Crystal  Space group  System  Theory  Remark  Formation energy with Fermi level in mid gap [eV]
cubic K₂Pt  Fm3̄m, no. 225  barium-on-potassium substitution, defect formation energy minimized over growth conditions  ML-r²SCAN with HSE06 band edges  further charges may be stable  -0.16
triclinic CaY₂Si₃O₁₀  P1̄, no. 2  yttrium antisite on the calcium site, defect formation energy minimized over growth conditions  ML-r²SCAN with HSE06 band edges  further charges may be stable  -0.81